Properties predicted by machine learning for known or invented materials (not first-principles results)

compound, functional, remark, E_c − E_F at the interface [eV]
Sn₄As₃/silicon(001), ML-r²SCAN with HSE06 band edges, this method failed a lab check, 0.44
YRh/3C-SiC(001), ML-r²SCAN with HSE06 band edges, this method failed a lab check, 0.52
ScRh3 on 4H-SiC(0001), ML-r²SCAN with HSE06 band edges, this method failed a lab check, 1.38
YIr/aluminum arsenide (110), ML-r²SCAN with HSE06 band edges, this method failed a lab check, 0.68
TiCu₂Al/SiGe(110), ML-r²SCAN with HSE06 band edges, this method failed a lab check, 0.51
"vanadium aluminum carbide/silicon(110), with In segregation", ML-r²SCAN with HSE06 band edges, this method failed a lab check, 0.39
Ti₃Pd₅/aluminum nitride (0001), ML-r²SCAN with HSE06 band edges, this method failed a lab check, 2.85
Mo3Os on In2AsP(001), ML-r²SCAN with HSE06 band edges, this method failed a lab check, 0.02
Zr3Co on Si(111), ML-r²SCAN with HSE06 band edges, this method failed a lab check, 0.29
titanium phosphide/diamond(110), ML-r²SCAN with HSE06 band edges, this method failed a lab check, 4.32
VRh on InAs(001), ML-r²SCAN with HSE06 band edges, this method failed a lab check, -0.32
ErSb on 6H-SiC(0001), ML-r²SCAN with HSE06 band edges, this method failed a lab check; 4f levels left out, 1.19
trinickel boride/Ga₂AsSb(001), ML-r²SCAN with HSE06 band edges, this method failed a lab check, 0.18
ScRu/gallium phosphide (110), ML-r²SCAN with HSE06 band edges, this method failed a lab check, 1.09
"niobium trialuminide/silicon(001), with Al segregation", ML-r²SCAN with HSE06 band edges, this method failed a lab check, 0.44
Mo2N on AlN(10-10), ML-r²SCAN with HSE06 band edges, this method failed a lab check, 2.97
"TaPt2 on Si(111), with segregated O", ML-r²SCAN with HSE06 band edges, this method failed a lab check, 0.66
"BaSi₆/silicon(001), with Zr segregation", ML-r²SCAN with HSE06 band edges, this method failed a lab check, 0.28
yttrium dodecaboride/InGaAs₂(001), ML-r²SCAN with HSE06 band edges, this method failed a lab check, -0.17
Ti₂Pd/c-BN(001), ML-r²SCAN with HSE06 band edges, this method failed a lab check, 3.02
Nb₅Sb₄/N-terminated diamond(001), ML-r²SCAN with HSE06 band edges, this method failed a lab check, 3.28
calcium monosilicide/3C-SiC(001), ML-r²SCAN with HSE06 band edges, this method failed a lab check, 0.37
PtBi on c-BN(110), ML-r²SCAN with HSE06 band edges, this method failed a lab check, 2.36
MgAu/3C-SiC(001), ML-r²SCAN with HSE06 band edges, this method failed a lab check, 0.48
ZrNi2Ga on SiGe(001), ML-r²SCAN with HSE06 band edges, this method failed a lab check, 0.51
YAg/6H-SiC(0001), ML-r²SCAN with HSE06 band edges, this method failed a lab check, 1.07
Tb on AlGaN2(000-1), ML-r²SCAN with HSE06 band edges, this method failed a lab check; 4f levels left out, 1.63
dirhodium phosphide/germanium(110), ML-r²SCAN with HSE06 band edges, this method failed a lab check, 0.51
erbium monosulfide/germanium(111), ML-r²SCAN with HSE06 band edges, this method failed a lab check; 4f levels left out, 0.61
Sc₅Si₃/beryllium telluride (001), ML-r²SCAN with HSE06 band edges, this method failed a lab check, 1.31
platinum digermanide/SiGe(001), ML-r²SCAN with HSE06 band edges, this method failed a lab check, 0.87
Zr₂Pd/aluminum arsenide (001), ML-r²SCAN with HSE06 band edges, this method failed a lab check, 0.64